| crystal | space group | case | functional | result |
|---|---|---|---|---|
| AtClSe2 | C2/m, no. 12 | - | ML-r2SCAN+rVV10 | mean lattice thermal conductivity with one isotope of each element at 300 K by the Boltzmann equation in r2SCAN 1.2 W/(m K) |
| half-Heusler BiNiTm | - | - | ML-r²SCAN | mean lattice thermal conductivity with one isotope of each element at 300 K by the Boltzmann equation in r2SCAN 11 W/(m K) |
| Ag4Mg15Se13Te5 | P6_3/m, no. 176 | - | ML-r²SCAN | mean lattice thermal conductivity with one isotope of each element at 300 K by the Boltzmann equation in r2SCAN 0.9 W/(m K) |
| AgCuS3Zr | Amm2, no. 38 | temperature: 300 | ML-r2SCAN+rVV10 | mean lattice thermal conductivity with one isotope of each element at 300 K by the Boltzmann equation in r2SCAN 1.2 W/(m K) |
| CaSi6N8 | Imm2 | at 300 K | ML-r²SCAN | isotopically pure lattice thermal conductivity 14 W/(m K) |
| Ba2Cu2CrO7 | Cmm2 | temperature: 300 | ML-r²SCAN | mean lattice thermal conductivity with one isotope of each element at 300 K by the Boltzmann equation in r2SCAN 1.4 W/(m K) |
| strontium tetrachloroaluminate (SrAl2Cl8) | P2/c, no. 13 | temperature: 300 | ML-r2SCAN+rVV10 | mean lattice thermal conductivity with one isotope of each element at 300 K by the Boltzmann equation in r2SCAN 0.5 W/(m K) |
| MgBiCrSe4 | Imma | at 300 K | ML-r²SCAN | isotopically pure lattice thermal conductivity 4 W/(m K) |
| Ca2MgTeO6 | P21/c | at 300 K | ML-r²SCAN | isotopically pure lattice thermal conductivity 6 W/(m K) |
| BiS4Ta | P-1, no. 2 | - | ML-r²SCAN | mean lattice thermal conductivity with one isotope of each element at 300 K by the Boltzmann equation in r2SCAN 1.8 W/(m K) |
| Al3In9Te4Se8 | C2/c | at 300 K | ML-r²SCAN | isotopically pure lattice thermal conductivity 1.0 W/(m K) |
| CsBO2 | R-3c | at 300 K | ML-r²SCAN | isotopically pure lattice thermal conductivity 0.7 W/(m K) |
| BaCo2F7 | C2/c | at 300 K | ML-r²SCAN | isotopically pure lattice thermal conductivity 1.8 W/(m K) |
| Ga2TeSe | R3m | at 300 K | ML-r²SCAN | isotopically pure lattice thermal conductivity 11 W/(m K) |
| SrGa2O4 | C2 | at 300 K | ML-r²SCAN | isotopically pure lattice thermal conductivity 1.8 W/(m K) |
| Fe4O5F3 | P-1 | at 300 K | ML-r2SCAN+U | isotopically pure lattice thermal conductivity 7 W/(m K) |